Calculated results with some random noise added

According to approximate HSE06, Li on the Ga sublattice immediately neighbouring S substituting for O in β-Ga2O3 (remark: Li_Ga–S_O(+6) may not be converged; S_O(+4) may not be converged; the host may rearrange around S_O(+4)) has a pair binding energy (Li_Ga(+1) + S_O(+4) + h⁺ → Li_Ga–S_O(+6)) of 6.43 eV.
According to approximate HSE06, Y at a site normally held by Zr paired with the Ga-on-Zr substitution at nearest-neighbour distance in monoclinic ZrO2 in P21/c (remark: the host may rearrange around Ga_Zr–Y_Zr(0)) has a E_B (neutral) of 2.06 eV.
At the approximate HSE06 level, a complex of a Ga_In substitution and Zn at an In site in c-In2O3 (remark: the host may rearrange around Ga_In–Zn_In(+1); the host may rearrange around Zn_In(+1)) shows a binding energy of the complex formed via Ga_In(0) + Zn_In(+1) → Ga_In–Zn_In(+1) of -0.11 eV.
At the approximate HSE06 level, the Y_Hf-V_O complex in monoclinic HfO2 in P21/c shows a binding energy (positive if they attract) (Fermi level at the conduction band's bottom) of -0.42 eV.
According to approximate HSE06, the 1NN complex of As substituting for Si with one As atom in place of a host Si atom in c-Si has a binding energy evaluated at the conduction band's bottom of -0.03 eV.
At the approximate HSE06 level, the 1NN complex of O substituting for N with the Sc-on-Al substitution in wurtzite AlN in P63mc shows an energy lowering upon pairing, O_N(+1) + Sc_Al(0) → O_N–Sc_Al(+1) of 0.22 eV.
According to approximate HSE06, the nearest-neighbour pair of a vacant Ga site and O substituting for P in zinc-blende GaP in F-43m (remark: v_Ga can rearrange into a lower defect) has a binding energy for E_F pinned at the conduction band's bottom of 0.53 eV.
At the approximate HSE06 level, the Al_Ge substitutional defect in the first coordination shell of the O vacancy in rutile GeO2 in P42/mnm shows a binding energy for E_F pinned at the conduction band's bottom of 0.25 eV.
At the approximate HSE06 level, the first-neighbour pair formed by one N atom in place of a host O atom and the O vacancy in InGaZnO4 in P2/m (an ordered alloy) (remark: the host may rearrange around N_O–v_O(+7); N_O–v_O(+7) may not be converged; N_O(+5) may not be converged) shows a charge-conserving binding energy for N_O(+5) + v_O(+2) → N_O–v_O(+7) of -1.44 eV.
At the approximate HSE06 level, substitutional C on the Si site and a single H interstitial on neighbouring sites in beta-Si3N4 shows an energy released by the reaction C_Si(0) + H_i(+1) → C_Si–H_i(+1) of 0.7 eV.
According to approximate HSE06, a nearest-neighbor pair of an oxygen interstitial and a H_i interstitial in bixbyite Y2O3 has an energy released by the reaction H_i(+1) + O_i(-2) → H_i–O_i(-1) of 0.4 eV.
At the approximate HSE06 level, one S atom in place of a host O atom directly beside the Zn_i defect in wurtzite ZnO in P63mc shows a binding energy (positive if they attract) (Fermi level at mid-gap) of -0.05 eV.
At the approximate HSE06 level, Cl substituting for Te adjacent to a single H interstitial in zinc-blende CdTe shows a stabilization energy of the pair in Cl_Te(+1) + H_i(-1) → Cl_Te–H_i(0) of 1.23 eV.
According to approximate HSE06, C on O's site next to interstitial Cu in alpha-quartz SiO2 has an association energy for C_O(-1) + Cu_i(+1) → C_O–Cu_i(0) of 2.72 eV.
According to approximate HSE06, the nearest-neighbour configuration of a vacancy left by a missing O atom and the C-on-Al substitution in sapphire (Al2O3) (remark: C_Al–v_O(-1) can rearrange into a lower defect; C_Al–v_O can rearrange into a lower defect) has a binding energy of the -1 complex of 2.66 eV.
At the approximate HSE06 level, Al on Hf's site next to La on Zr's site in HfZrO4 in Pc (an ordered alloy) (remark: Al_Hf–La_Zr can rearrange into a lower defect) shows an energy gain upon Al_Hf(-1) + La_Zr(-1) → Al_Hf–La_Zr(-2) of 0.39 eV.
According to approximate HSE06, one Hf atom in place of a host La atom directly beside N occupying one O site in hexagonal La2O3 (remark: a level of Hf_La–N_O(-1) may be missing; a level of Hf_La(0) may be missing) has a binding energy (positive if they attract) (Hf_La(0) + N_O(-1) → Hf_La–N_O(-1)) of 0.84 eV.
According to approximate HSE06, Ga at a site normally held by Si immediately neighbouring the V_C defect in 4H-SiC in P63mc has a binding energy (positive if they attract) (Ga_Si(-1) + v_C(+2) → Ga_Si–v_C(+1)) of 1.24 eV.
According to approximate HSE06, B substituting for Ga paired with H at an interstitial site at nearest-neighbour distance in zinc-blende GaAs has a fixed-charge binding energy for B_Ga(0) + H_i(-1) → B_Ga–H_i(-1) of 1.17 eV.
At the approximate HSE06 level, an O atom occupying a N site next to O replacing a N atom in orthorhombic Si2N2O shows a binding energy evaluated at the valence band's top of -1.12 eV.
At the approximate HSE06 level, the nearest-neighbour configuration of the Sn_Ga substitutional defect and the N monovacancy in wurtzite GaN in P63mc shows a neutral-state association energy of 1.78 eV.
At the approximate HSE06 level, O on As's site next to Si on Al's site in zinc-blende AlAs in F-43m shows a binding energy (positive if they attract) (O_As(-1) + Si_Al(+1) → O_As–Si_Al(0)) of 1.04 eV.
At the approximate HSE06 level, a complex of Ga replacing a Ge atom and a vacant Ge site in diamond-cubic Ge in Fd-3m shows a complex binding energy, Ga_Ge(-1) + v_Ge(0) + h⁺ → Ga_Ge–v_Ge(0) of 0.77 eV.
According to approximate HSE06, interstitial C with the S_C substitutional defect as its nearest neighbour in diamond (remark: the host may rearrange around S_C–C_i(-1)) has a binding energy of the -1 complex of 6.13 eV.